compound & space group & case & method & remark & result \\
\hline
β-Ga$_{1.25}$Al$_{0.75}$O$_{3}$–β-AlGaO$_{3}$ heterointerface, coherently strained to (001)-oriented β-Al$_{0.5}$In$_{0.25}$Ga$_{1.25}$O$_{3}$ & - & - & an ML model of a dielectric-dependent hybrid + SOC & this method failed a lab check & valence band step from β-AlGaO$_{3}$ to β-Al$_{0.75}$Ga$_{1.25}$O$_{3}$ 0.06 eV \\
Cr2CdSn2WF15 & P1 & - & ML-r2SCAN+U+rVV10 & without LO-TO splitting & highest phonon wavenumber at q = 0 (without LO–TO splitting) 608 cm⁻¹ \\
Sb (0001)–NiSi$_{2}$ (110) (fluorite type) interface & - & - & ML-r2SCAN+rVV10 & this method failed a lab check & work of separation 0.74 J m-2 \\
lithium hexafluoroarsenate(V) & R$\bar{3}$ & H interstitial & ML-HSE06 & further charges may be stable & trap level E$_{t}$ − E$_{v}$ (0/−1) 6.08 eV \\